Estimated by a model fitted to DFT

crystal, method, remark, work of separation [J m⁻²]
S-terminated Ti2SC(0001) covered by Os(0001), surrogate r2SCAN+rVV10, "this method has passed no lab check, and failed one on pairs that react", 2.47
SrHg(111)/TaMoN(001) junction, surrogate r2SCAN+rVV10, -, 1.13
GeSb2Te4(0001)/Li3P(10-10) junction, surrogate r2SCAN+rVV10, -, 0.4
Hf3AlN(001)/NaCl(110) junction, surrogate r2SCAN+rVV10, this method failed a lab check: work of separation, 0.7
Pm-3m HoMg(100) on P6/mmm HfB2(0001), surrogate r2SCAN+rVV10, -, 4.33
TaAs(103)/CaZn2P2(0001) junction, surrogate r2SCAN+rVV10, this method failed a lab check: work of separation, 0.88
CuAu(101)/NaHoS2(10-14) junction, surrogate r2SCAN+rVV10, this method failed a lab check: work of separation, 0.99
TiNiSn(100)/Sb2S3(100) junction, surrogate r2SCAN+rVV10, -, 1.46
Tb(10-10)/Al(111) junction, surrogate r2SCAN+rVV10, -, 2.52
Hf5Ge3(10-10)/Ta4AlC3(0001) junction, surrogate r2SCAN+rVV10, -, 4.31
P4/mmm CoPt(101) on P21212 Pd7Se4(010), surrogate r2SCAN+rVV10, -, 2.53
LuMg(100)/AgLaOS(001) junction, surrogate r2SCAN+rVV10, this method failed a lab check: work of separation, 3.13
ThGe(100)/Gd2BiO2(001) junction, surrogate r2SCAN+rVV10, -, 2.1
P63/mmc BN(0001) on F-43m ZnTe(110), surrogate r2SCAN+rVV10, -, 0.24
HfN(100)/ZnGeAs2(110) junction, surrogate r2SCAN+rVV10, this method failed a lab check: work of separation, 1.8
Cu2GeTe3(010)/Rb2HgO2(001) junction, surrogate r2SCAN+rVV10, this method failed a lab check: work of separation, 0.22